cubic GeTe(110) on C-type Dy2O3(110) by ML-r²SCAN+rVV10 (remark: this method failed a lab check) => W_sep 0.84 J/m2
rhombohedral Ga2O3(0001) on orthorhombic ZnGeN2(010) by ML-r²SCAN+rVV10 (remark: this method failed a lab check) => W_sep 2.02 J/m2
monoclinic TiO(20-1) on cubic Na2S(110), fit 3 by ML-r²SCAN+rVV10 (remark: this method failed a lab check) => W_sep 0.83 J/m2
γ-Sr2GeSe4(100) on tetragonal MnF2(100) by ML-r²SCAN+rVV10 (remark: this method failed a lab check) => W_sep 0.53 J/m2
Fm-3m NaBr(100) on P42/mnm MgTa2O6(100) by ML-r²SCAN+rVV10 (remark: this method failed a lab check) => W_sep 0.42 J/m2
tetragonal SmSF(001) on monoclinic SrBi2O4(100) by ML-r²SCAN+rVV10 (remark: this method failed a lab check) => W_sep 0.30 J/m2
α-Al(100) on ThSiZr(110) [F-43m] by ML-r²SCAN+rVV10 (remark: this method failed a lab check) => W_sep 2.59 J/m2
rhombohedral Sb(0001) on tetragonal Nb5Se4(110) by ML-r²SCAN+rVV10 (remark: this method failed a lab check) => W_sep 0.60 J/m2
I4/mmm Sr3Ti2O7(001) on Fdd2 Sr3As4(010) by ML-r²SCAN+rVV10 (remark: this method failed a lab check) => W_sep 0.62 J/m2
Pnma BeAl2O4(100) on P31c Ge3N4(10-10) by ML-r²SCAN+rVV10 (remark: this method failed a lab check) => W_sep 2.40 J/m2
P-3m1 Co2AlSi2(0001) on P21/c HfO2(10-1) by ML-r²SCAN+rVV10 (remark: this method failed a lab check) => W_sep 1.46 J/m2
Fm-3m Ni(100) on F-43m DyNiSb(110) by ML-r²SCAN+rVV10 (remark: this method failed a lab check) => W_sep 3.23 J/m2
GaSe(0001) [P63/mmc] on hexagonal MgTe(11-20) by ML-r²SCAN+rVV10 (remark: this method failed a lab check) => W_sep 0.17 J/m2
R-3m Ba3P2O8(0001) on C2/c BiO2(111) by ML-r²SCAN+rVV10 (remark: this method failed a lab check) => W_sep 0.56 J/m2
tetragonal MnAl(001) on orthorhombic SrZrO3(010) by ML-r²SCAN+rVV10 (remark: this method failed a lab check) => W_sep 1.76 J/m2
cubic TiN(100) on monoclinic Cu2SiS3(010) by ML-r²SCAN+rVV10 (remark: this method failed a lab check) => W_sep 0.96 J/m2
rock-salt KF(100) on B2 TbMg(100) by ML-r²SCAN+rVV10 (remark: this method failed a lab check) => W_sep 0.76 J/m2
I-42m Cu2CdSnS4(001) on I-42d MgGeP2(001) by ML-r²SCAN+rVV10 (remark: this method failed a lab check) => W_sep 1.13 J/m2
Fm-3m PbS(100) on Pmn21 Cu2CdSiSe4(010), fit 2 by ML-r²SCAN+rVV10 (remark: this method failed a lab check) => W_sep 0.42 J/m2
rhombohedral NaYS2(10-11) on rhombohedral RbIO3(11-20) by ML-r²SCAN+rVV10 (remark: this method failed a lab check) => W_sep 0.55 J/m2
cubic MgSe2(100) on cubic AlP(111)A by ML-r²SCAN+rVV10 (remark: this method failed a lab check) => W_sep 1.21 J/m2
cubic MgAg(110) on orthorhombic Cd2GeAs4(100) by ML-r²SCAN+rVV10 (remark: this method failed a lab check) => W_sep 1.23 J/m2
hexagonal TaB2(0001) on rhombohedral RbErO2(10-14), fit 2 by ML-r²SCAN+rVV10 (remark: this method failed a lab check) => W_sep 1.21 J/m2
P63/mmc Zn(0001) on I4/mmm In(101) by ML-r²SCAN+rVV10 (remark: this method failed a lab check) => W_sep 1.03 J/m2
cubic PtP2(100) on hexagonal MoS2(0001) by ML-r²SCAN+rVV10 (remark: this method failed a lab check) => W_sep 0.36 J/m2
cubic LaH2(111) on TaN(11-20) [P-6m2] by ML-r²SCAN+rVV10 (remark: this method failed a lab check) => W_sep 2.60 J/m2
hexagonal TaSi2(10-10) on cubic ZrOS(100) by ML-r²SCAN+rVV10 (remark: this method failed a lab check) => W_sep 2.52 J/m2
tetragonal BaHI(001) on tetragonal CuInSe2(101) by ML-r²SCAN+rVV10 (remark: this method failed a lab check) => W_sep 0.21 J/m2
Pm-3m CuAu3(100) on R-3c Al2O3(0001) by ML-r²SCAN+rVV10 (remark: this method failed a lab check) => W_sep 1.38 J/m2
cubic YZn(100) on orthorhombic CoAsS(010), fit 3 by ML-r²SCAN+rVV10 (remark: this method failed a lab check) => W_sep 2.94 J/m2
Fm-3m LaH2(110) on I4/mmm OsAl2(001) by ML-r²SCAN+rVV10 (remark: this method failed a lab check) => W_sep 1.77 J/m2
tetragonal TaO2(100) on orthorhombic BiInO3(110) by ML-r²SCAN+rVV10 (remark: this method failed a lab check) => W_sep 1.89 J/m2